A fitted model's guesses for possibly hypothetical materials (not first-principles results):

Crystal; Symmetry; System; Method; Result
BaCaS2; Pnma; -; ML-r2SCAN+rVV10; vibrational free energy (1000 K) -396 meV/atom
Li₂ScAlS₄; #36; -; ML-r2SCAN+rVV10 shifted to the HSE06 gap; efficiency of an ideal solar cell 0.5 μm thick by direct absorption 1.6 %
AgYSe₂; #122; neutral Se vacancy (V_Se), μ_Se at the Se-rich limit; ML-r2SCAN+rVV10; unrelaxed formation energy 4.35 eV
ScZrSi; #189; -; ML-r2SCAN; mean sound speed 4.12 km/s
Ba₂MnRhO₆; #225; -; ML-r2SCAN+U; magnetisation 0.478 T
NaMg6LaHf8As16; P1; -; ML-r2SCAN; density 6.99 g/cm³
Zn₂Ir₅GaSi₂; #127; -; ML-r2SCAN; sunlight absorbed by an opaque piece 43.0 %
YPdP; #187; -; ML-r2SCAN; interband ε2 (2 eV) 16.9